| Formula | Symmetry | Method | Intraband plasma frequency [eV] |
|---|---|---|---|
| Mo2Ti2Y | No. 139 | ML-r²SCAN | 4.02 |
| SnRu2PtSc4 | No. 166 | ML-r²SCAN | 3.66 |
| GaRh5Y5 | No. 81 | ML-r²SCAN | 2.45 |
| Fe4Si8Te4Pt2Rh3 | C2/m | ML-r²SCAN | 2.03 |
| IrCo4Y5 | No. 123 | ML-r²SCAN | 3.06 |
| Pd2Y2Si | No. 15 | ML-r²SCAN | 2.25 |
| IrZrMg4Si2 | No. 187 | ML-r²SCAN | 3.95 |
| Pb3La5O | No. 193 | ML-r²SCAN | 1.39 |
| FeZn4 | No. 87 | ML-r²SCAN | 4.72 |
| Mo6V2Nb2Ti | No. 63 | ML-r²SCAN | 6.11 |
| SnCa2N | No. 63 | ML-r²SCAN | 3.97 |
| Be3Zn12Ga2Ge4Os3 | No. 160 | ML-r²SCAN | 2.89 |